# Machine-learning estimates for known or invented materials

Crystal & Space group & System & Functional & Result \\
\hline
RbCeMgTe3 & No. 63 & - & ML-r2SCAN & mean lattice thermal conductivity with one isotope of each element at 300 K by the Boltzmann equation in r2SCAN 1.01 W/(m K) \\
Li2FeSnO4 & I-4m2 & at 300 K & ML-r2SCAN & isotopically pure lattice thermal conductivity 4.7 W/(m K) \\
PdW18S35 & No. 156 & T/K = 300 & ML-r2SCAN & isotopically pure lattice thermal conductivity 38 W/(m K) \\
EuTiSbO6 & No. 87 & temperature: 300 & ML-r2SCAN & mean lattice thermal conductivity with one isotope of each element at 300 K by the Boltzmann equation in r2SCAN 6.0 W/(m K) \\
Be16CrS3O28 & Cmm2 & - & ML-r2SCAN & mean lattice thermal conductivity with one isotope of each element at 300 K by the Boltzmann equation in r2SCAN 29.5 W/(m K) \\
Cs2CuNbS4 & Fddd & - & ML-r2SCAN+rVV10 & mean lattice thermal conductivity with one isotope of each element at 300 K by the Boltzmann equation in r2SCAN 0.94 W/(m K) \\
PaMnInO6 & No. 163 & T/K = 300 & ML-r2SCAN+U & isotopically pure lattice thermal conductivity 8.2 W/(m K) \\
Lu2Mo4O15 & No. 2 & T/K = 300 & ML-r2SCAN & isotopically pure lattice thermal conductivity 1.27 W/(m K) \\
LiY3GeS7 & No. 173 & - & ML-r2SCAN & mean lattice thermal conductivity with one isotope of each element at 300 K by the Boltzmann equation in r2SCAN 2.00 W/(m K) \\
Cs4Rb2Sn6Te9 & I213 & temperature: 300 & ML-r2SCAN & mean lattice thermal conductivity with one isotope of each element at 300 K by the Boltzmann equation in r2SCAN 0.240 W/(m K) \\
dwornikite (NiSO4·H2O) & - & T/K = 300 & ML-r2SCAN & isotopically pure lattice thermal conductivity 3.6 W/(m K) \\
Gd3CuO6 & No. 206 & T/K = 300 & ML-r2SCAN & isotopically pure lattice thermal conductivity 5.3 W/(m K) \\
BaScO(AsO4) & C2/c & - & ML-r2SCAN & mean lattice thermal conductivity with one isotope of each element at 300 K by the Boltzmann equation in r2SCAN 2.85 W/(m K) \\
C2N3S3 & No. 1 & temperature: 300 & ML-r2SCAN+rVV10 & mean lattice thermal conductivity with one isotope of each element at 300 K by the Boltzmann equation in r2SCAN 1.94 W/(m K) \\
Sn(TeO3)2 & Pa-3 & at 300 K & ML-r2SCAN & isotopically pure lattice thermal conductivity 1.87 W/(m K) \\
Y8CoNi8Bi7 & No. 216 & - & ML-r2SCAN+rVV10 & mean lattice thermal conductivity with one isotope of each element at 300 K by the Boltzmann equation in r2SCAN 4.7 W/(m K) \\
Pb2GaSbO6 & R3 & at 300 K & ML-r2SCAN & isotopically pure lattice thermal conductivity 2.46 W/(m K) \\
Y2MnGaO6 & No. 14 & T/K = 300 & ML-r2SCAN+U & isotopically pure lattice thermal conductivity 5.6 W/(m K) \\
CdSnSbP & I212121 & at 300 K & ML-r2SCAN+rVV10 & isotopically pure lattice thermal conductivity 5.8 W/(m K) \\
ordered Cd0.5Zn0.5Br2 & No. 63 & - & ML-r2SCAN & mean lattice thermal conductivity with one isotope of each element at 300 K by the Boltzmann equation in r2SCAN 0.75 W/(m K) \\
Mg3Se2S & No. 9 & - & ML-r2SCAN+rVV10 & mean lattice thermal conductivity with one isotope of each element at 300 K by the Boltzmann equation in r2SCAN 13.2 W/(m K) \\
ordered BeSe0.25Te0.75 & No. 121 & temperature: 300 & ML-r2SCAN & mean lattice thermal conductivity with one isotope of each element at 300 K by the Boltzmann equation in r2SCAN 61 W/(m K) \\
Y2ZnAs2Se & No. 166 & temperature: 300 & ML-r2SCAN+rVV10 & mean lattice thermal conductivity with one isotope of each element at 300 K by the Boltzmann equation in r2SCAN 4.6 W/(m K) \\
Rb2FeO2 & No. 139 & T/K = 300 & ML-r2SCAN & isotopically pure lattice thermal conductivity 1.56 W/(m K) \\